Estimated by a model fitted to DFT

According to ML-estimated r2SCAN, Co in interstitial configuration carrying total charge 0 in CdTe (zinc-blende) has a hopping barrier for long-range diffusion of 0.34 eV.
At the ML-estimated r2SCAN level, Mn migration by the vacancy mechanism in ZnSe in F-43m (zinc-blende, on Zn's site, paired with a vacancy of Zn, charge 0) shows a migration barrier of 1.56 eV.